Machine-learning estimates, not calculations

aluminum nitride, scandium substitutional on aluminum next to a calcium substitutional on aluminum; ML-HSE06 hybrid DFT; pair binding energy (energy released on pairing) for EF at the CBM: -0.04 eV
gallium phosphide, phosphorus divacancy; surrogate HSE06 hybrid DFT; pair binding energy (energy released on pairing) for EF at midgap: 1.09 eV
wurtzite GaN [P63mc], O on N's site next to interstitial K; ML-HSE06 hybrid DFT; pair binding energy (energy released on pairing) for EF at midgap: -0.48 eV
HfZrO4 [Pc], Ag on Zr's site next to Re on Hf's site, an ordered alloy; ML-HSE06 hybrid DFT; pair binding energy (energy released on pairing) for Ag_Zr^2- + Re_Hf^3+ ⇌ (Ag_Zr-Re_Hf)^+: 1.27 eV
zinc-blende boron arsenide, sodium substitutional on boron next to a lithium substitutional on boron; ML-estimated HSE06 hybrid DFT; pair binding energy (energy released on pairing) for Li_B^0 + Na_B^0 + h⁺ ⇌ (Li_B-Na_B)^+: 1.39 eV
monoclinic hafnium oxide, potassium at an interstitial site next to a hafnium vacancy defect; ML-estimated HSE06 hybrid DFT; pair binding energy (energy released on pairing) for Vac_Hf^0 + K_i^+ ⇌ (Vac_Hf-K_i)^+: 2.06 eV
silicon, iron at an interstitial site next to chlorine at an interstitial site; estimated HSE06 hybrid DFT; pair binding energy (energy released on pairing) for Cl_i^+ + Fe_i^0 ⇌ (Cl_i-Fe_i)^+: 0.61 eV
α-quartz SiO2 [P3221], Mg on Si's site next to interstitial Cu; ML-estimated HSE06 hybrid DFT; pair binding energy (energy released on pairing) for Mg_Si^2- + Cu_i^- ⇌ (Mg_Si-Cu_i)^3-: -0.39 eV
α-alumina, tantalum substitutional on aluminum next to a silicon substitutional on aluminum; surrogate HSE06 hybrid DFT; pair binding energy (energy released on pairing) for Si_Al^- + Ta_Al^0 ⇌ (Si_Al-Ta_Al)^-: 1.77 eV
zinc-blende GaAs [F-43m], I on As's site next to interstitial H; surrogate HSE06 hybrid DFT; pair binding energy (energy released on pairing) for neutral defects: 1.95 eV
tetragonal strontium titanate [I4/mcm], rhenium substitutional on titanium next to an aluminum substitutional on strontium; ML-estimated HSE06 hybrid DFT; pair binding energy (energy released on pairing) for Al_Sr^+ + Re_Ti^+ ⇌ (Al_Sr-Re_Ti)^2+: 0.1 eV
zinc oxide, phosphorus substitutional on oxygen next to a nitrogen substitutional on oxygen; estimated HSE06 hybrid DFT; pair binding energy (energy released on pairing) for EF at the CBM: -0.42 eV
diamond-cubic Ge [Fd-3m], interstitial Li next to interstitial O; surrogate HSE06 hybrid DFT; pair binding energy (energy released on pairing) for neutral defects: 0.38 eV
m-zirconia, oxygen vacancy defect next to a tin substitutional on zirconium; ML-predicted HSE06 hybrid DFT; pair binding energy (energy released on pairing) for Sn_Zr^2- + Vac_O^0 ⇌ (Sn_Zr-Vac_O)^2-: 1.15 eV
cubic boron nitride [F-43m], sodium substitutional on boron next to a calcium substitutional on boron; estimated HSE06 hybrid DFT; pair binding energy (energy released on pairing) for neutral defects: 2.14 eV
4H-silicon carbide [P63mc], silicon self-interstitial next to a vanadium substitutional on silicon; ML-estimated HSE06 hybrid DFT; pair binding energy (energy released on pairing) for vanadium_Si^0 + Si_i^2+ ⇌ (vanadium_Si-Si_i)^2+: 1.42 eV